# Approximate values from a learned model for known or invented materials (not first-principles results)

[ML-r2SCAN+rVV10] SrC3 in P21/c: imaginary part of the interband dielectric function at 1.25 eV = 6.8
[ML-r2SCAN] DyCo₂Si₂ in I4/mmm: imaginary part of the interband dielectric function at 1.25 eV = 22.5
[ML-r2SCAN] TlMnPt6 in P4/mmm: imaginary part of the interband dielectric function at 1.25 eV = 36.9
[ML-r2SCAN+rVV10] ZrNiGe in P4/nmm: imaginary part of the interband dielectric function at 1.25 eV = 28.2
[ML-r2SCAN] HgNi₂Si in R-3m: imaginary part of the interband dielectric function at 1.25 eV = 18.2
[ML-r2SCAN] Ir₂Zn₅Ga in Immm: imaginary part of the interband dielectric function at 1.25 eV = 21.2
[ML-r2SCAN] BiVRu₂ in P4/mmm: imaginary part of the interband dielectric function at 1.25 eV = 38.4
[ML-r2SCAN] TiMgAg in Pnma: imaginary part of the interband dielectric function at 1.25 eV = 32.6
[ML-r2SCAN] Ba₂Au₃Zn₄Sn in P-4m2: imaginary part of the interband dielectric function at 1.25 eV = 30.9
[ML-r2SCAN] Sr₂Mg₄Sn₃Si in P-4m2: imaginary part of the interband dielectric function at 1.25 eV = 5.33
[ML-r2SCAN] Fe₃NiY₄ in P4/mmm: imaginary part of the interband dielectric function at 1.25 eV = 24.2
[ML-r2SCAN] EuNi₅Si₂ in Immm: imaginary part of the interband dielectric function at 1.25 eV = 33.7